Machine-learning estimates for materials that may not exist

Within ML-hybrid DFT (HSE06), Ra8CeNp3N12 (Cc) is found to have an estimated energy gap of 1.44 eV.
CaAgAs (0001) with a RhSi (100) overlayer was studied in ML-r²SCAN+rVV10 with HSE06 band edges (remark: this method failed a lab check), where its φBn equals 0.33 eV.
Within ML-DFT (r2SCAN), Co2Pd9Cu (P4/mmm) is found to have an unscreened plasma frequency of 5.46 eV.
The neutral S vacancy in LiSr3AlSb2S2 (P2/m) (at the S-rich extreme) was studied in ML-r²SCANh, where its defect formation enthalpy ΔHf equals 5.30 eV.